Estimates from a network trained on simulations for known or invented materials (not calculations).

* PbBi6Te10 (R-3m): ML-DFT-HSE06 optical permittivity ε_opt 23.0